Machine-learning estimates, not calculations

zinc-blende InP, 1NN complex of one Ca atom in place of a host In atom with one O atom in place of a host P atom / ML-estimated HSE06 / binding energy for all-neutral constituents: 2.33 eV
quartz-type GeO2, interstitial Co beside Fe at a Ge site / ML-predicted HSE06 / binding energy of the pair in charge state 0: 1.33 eV